Crystal  Symmetry  Case  Functional  Formation energy [eV]
CaFPZn  P4/nmm  neutral Ca vacancy, Ca-rich  ML-DFT (r2SCAN)  5.36
O35STa12Y4  Cm  neutral S vacancy, S-rich  ML-DFT (r2SCAN)  2.27